| crystal | method | remark | density [g/cm³] |
|---|---|---|---|
| amorphous hafnium silicon lanthanum oxide (Si/(Hf+Si+La) = 0.25, La/(Hf+Si+La) = 0.19) | ML-r2SCAN+rVV10 | a learned potential made the glass | 7.0 |
| amorphous Ni58Si42 | ML-r²SCAN | a learned potential made the glass | 6.7 |
| amorphous W89B5Ta6 | ML-r²SCAN | a learned potential made the glass | 16.6 |
| amorphous zirconium tantalum niobium oxide (Ta/(Zr+Ta+Nb) = 0.2, Nb/(Zr+Ta+Nb) = 0.19) | ML-r2SCAN+rVV10 | a learned potential made the glass | 5.9 |
| amorphous hafnium barium oxide (Ba/(Hf+Ba) = 0.34) | ML-r2SCAN+rVV10 | a learned potential made the glass | 7.7 |
| amorphous Ge-Se-Te-In (28 at.% Se, 24 at.% Te and 7 at.% In, balance Ge) | ML-r2SCAN+rVV10 | a learned potential made the glass | 5.3 |
| amorphous bismuth niobium oxide (Nb/(Bi+Nb) = 0.37) | ML-r2SCAN+rVV10 | a learned potential made the glass | 7.1 |
| amorphous Te-In-Si (23 at.% In and 23 at.% Si, balance Te) | ML-r2SCAN+rVV10 | a learned potential made the glass | 5.0 |